Estimates for ideal, clean interfaces

Formula & Functional & Remark & Separation work [J/m^2] \\
\hline
hexagonal BaAgP(10-10)/cubic AgBr(100) interface & surrogate r2SCAN+rVV10 & - & 0.88 \\
hexagonal Zr(0001)/cubic RuAl(111) interface & surrogate r2SCAN+rVV10 & - & 5.42 \\
trigonal Zr$_5$Te$_6$(11-20)/tetragonal MoO$_2$(001) interface & surrogate r2SCAN+rVV10 & - & 2.25 \\
hexagonal C(0001)/cubic TiIr$_3$(111) interface & surrogate r2SCAN+rVV10 & - & 0.79 \\
D022 NbGa$_3$(001)/hexagonal ScB$_2$(10-11) interface & surrogate r2SCAN+rVV10 & - & 2.68 \\
NaTl-type LiGa(100)/tetragonal Sn(100) interface & surrogate r2SCAN+rVV10 & - & 1.26 \\
Fm-3m LaS(100) on C2/m Y2Si2O7(110) & surrogate r2SCAN+rVV10 & this method failed a lab check: work of separation & 0.84 \\
hexagonal Pt$_2$Si$_3$(0001)/hexagonal Hf$_5$Ge$_3$(0001) interface & surrogate r2SCAN+rVV10 & - & 3.38 \\
cubic Laves phase YPt$_2$(111)/MAX-phase Ti$_2$GaN(10-11) interface & surrogate r2SCAN+rVV10 & - & 3.28 \\
hexagonal Nb$_2$GaC(0001)/trigonal BaSb$_2$O$_6$(10-12) interface & surrogate r2SCAN+rVV10 & this method failed a lab check: work of separation & 3.28 \\
P-62m TaN(10-11) on I4/mmm MoSi2(101) & surrogate r2SCAN+rVV10 & - & 3.16 \\
monoclinic Ni$_3$Sn$_4$(100)/orthorhombic KO(110) interface & surrogate r2SCAN+rVV10 & this method failed a lab check: work of separation & 1.1 \\